Estimates, from a fitted model

# ML-estimated bandgap [electronvolts]; ML-estimated Young's modulus [GPa]; ML-estimated thermal conductivity λ [W/mK]; ML-estimated Debye temperature Θ_D [K]; ML-estimated melting point T_m [K]
Ni3PSe4 0.83 75 8.6 237 1083
LiAg3AlSe4 2.02 37.5 0.403 188 1083
SrK4N2 1.02 26.6 1.62 221 834
BaPr2CdS5 [No. 140] 2.43 76 0.94 257 1675
Br6CeK3 3.17 18.9 0.74 151 910
ZnSb2WO7 3.28 85 1.35 295 1124
Ba2SmInS5 2.85 66 0.91 250 1585
ZnBi2O3F2 [No. 157] 3.23 87 1.23 271 1150
RuAs4 0.31 200 8.4 410 1322
Ga0.1In1.9S3 2.24 60 1.71 248 1263
Rb2SnBr5.3I0.7 2.19 15.8 0.463 122 758
La2Mn2S0.16Se1.84O3 1.47 107 1.94 282 1824
CsLi5Te3 3.02 33.7 1.60 217 1177
Ba5Al4Se10 3.00 42.6 0.95 186 1421
Zn0.71Hg0.29Te 1.19 54 1.56 190 1236
Ba0.9Sr0.1NbO2N 1.96 205 2.68 415 1769
Li4MgSb2TeO11 4.15 157 3.37 530 1450
Ca2Gd2O5 5.38 156 1.91 412 2354
Cd0.9Mg0.1SiP2 2.21 104 9.8 365 1388
In0.8Al0.2N 1.63 170 22.6 438 1779
LiO6TaY2 4.85 169 2.61 451 2195
Sc2Si1.8Ge0.2O7 6.23 226 6.8 719 1983
Ba3Mn2B2S2O5 2.44 88 1.85 312 1639
CsFeGeS4 1.82 28.6 1.39 199 1045